Neural-network predictions.

When tetragonal GeScAs in P4/nmm is calculated with ML-r²SCAN+rVV10, the ε_2^inter(0.75 eV) is 16.6. When orthorhombic Ag3Ga3LaSr2Sb2 in Pmc21 is calculated with ML-DFT-r2SCAN, the ε_2^inter(0.75 eV) is 20.9.